Learned estimates of DFT results for possibly hypothetical materials (not calculations):

| Crystal | Space group | Case | Method | Remark | Result |
|---|---|---|---|---|---|
| ScTiV3Pd15 | P4/mmm | - | ML-PBEsol with spin–orbit coupling | - | room-temperature resistivity 35 uOhm cm |
| Cu2Pd3Te4 | Fd-3m | - | ML-r²SCAN+rVV10 | - | incompressibility 93 GPa |
| orthorhombic Mg6Al9Fe6Ag4Pd10 | Pmmn, #59 | - | ML-r²SCAN | - | incompressibility 119 GPa |
| monoclinic Sn(NH2)2F2 | C2/m, #12 | - | ML-r²SCAN+rVV10 | without LO-TO splitting | highest Γ-point phonon frequency 3498 cm⁻¹ |
| Ca3Ta6O11 | P-3m1 | (0001) surface, from the bulk band edges | ML-HSE | - | ionisation energy 2.9 eV |
| film of Pnma BiCuS2(001) on I4/mmm Ba2ZnN2(001) | - | - | ML-r²SCAN+rVV10 | this method failed a lab check | ideal work of separation 1.0 J m-2 |
| P4/nmm lanthanum oxychloride (001)/Fd-3m bismuth stannate (110) interface | - | - | ML-r²SCAN+rVV10 with HSE06 band edges | - | VBM of LaOCl relative to Bi2Sn2O7 -0.8 eV |
| amorphous Pb47Ti46Nb7 oxide | - | - | ML-r²SCAN+rVV10 | a learned potential made the glass | Young's modulus 53 GPa |
| cubic Ca4As2Te | Fd-3m, #227 | - | ML-r²SCAN+rVV10 | - | mh 2.8 m_0 |
| Cs2BaBr4 | I4/mmm | - | ML-r²SCAN+rVV10 | - | estimated band gap 4.6 eV |
| orthorhombic silver indium selenide (Ag2InSe3) | Fdd2, #43 | - | ML-r²SCAN+rVV10 | - | heat of formation -0.3 eV per atom |
| ferroelectric CsH2AsO4 | - | - | ML-r²SCAN | - | mh 15 m_0 |
| tetragonal cesium potassium mercury fluoride (Cs2KHgF6) | I4/mmm, #139 | - | ML-r²SCAN+U and HSE06 | - | ε_inf 2.5 |
| tetragonal CeAg5Al2 intermetallic | I4/mmm, #139 | (001) slab | ML-RPBE | - | adsorption energy of atomic hydrogen at the GGA-RPBE level -0.2 eV |
| monoclinic francium rubidium fluoride (FrRb5F6) | C2/m, #12 | - | ML-r²SCAN | - | average electron effective mass 0.5 m_0 |
| Sr | Fm-3m | dilute In solute | ML-r²SCAN | - | enthalpy of solution from the pure element -0.6 eV |